Estimated by a model fitted to DFT

{"compound": "Pnma SrRuO3(010) on P21/m ZrSe3(101)", "method": "ML-r2SCAN+rVV10", "remark": "this method failed a lab check: work of separation", "work of separation per unit area [J/m^2]": 0.98}
{"compound": "Cu₃Au(111)/quartz-type GeO₂(0001) interface", "method": "ML-r2SCAN+rVV10", "remark": "this method failed a lab check: a work of adhesion's change between two substrates", "interface separation energy [J/m^2]": 0.64}
{"compound": "Fm-3m YSe(100) on Pm-3m PaIr3(111)", "method": "ML-r2SCAN+rVV10", "work of separation per unit area [J/m^2]": 2.53}
{"compound": "cubic MgS(100)/β-K₂SO₄(001) interface", "method": "ML-r2SCAN+rVV10", "work of separation per unit area [J/m^2]": 0.38}
{"compound": "I41md NbAs(103) on Fd-3m YPt2(110)", "method": "ML-r2SCAN+rVV10", "work of separation per unit area [J/m^2]": 2.59}
{"compound": "α-W(111)/cubic Fe(110) interface", "method": "ML-r2SCAN+rVV10", "work of separation per unit area [J/m^2]": 4.76}
{"compound": "CoAl(110)/Sc-terminated ScB₂(0001) interface", "method": "ML-r2SCAN+rVV10", "remark": "this method has passed no lab check, and failed one on pairs that react", "interface separation energy [J/m^2]": 3.68}
{"compound": "cubic Laves phase YPt₂(111)/cubic KBr(110) interface", "method": "ML-r2SCAN+rVV10", "remark": "this method failed a lab check: work of separation", "work of separation per unit area [J/m^2]": 0.64}
{"compound": "cubic LaCd(100)/orthorhombic TiSi(110) interface", "method": "ML-r2SCAN+rVV10", "work of separation per unit area [J/m^2]": 2.5}
{"compound": "In(101)/NaTaO₃(120) interface", "method": "ML-r2SCAN+rVV10", "remark": "this method failed a lab check: a work of adhesion's change between two substrates", "interface separation energy [J/m^2]": 0.45}
{"compound": "cubic Nb₃Al₂C(100)/rhombohedral BaSnF₆(01-12) interface", "method": "ML-r2SCAN+rVV10", "remark": "this method failed a lab check: work of separation", "work of separation per unit area [J/m^2]": 1.41}
{"compound": "F-43m GaSb(100) on P4/nmm LaSF(001)", "method": "ML-r2SCAN+rVV10", "work of separation per unit area [J/m^2]": 0.42}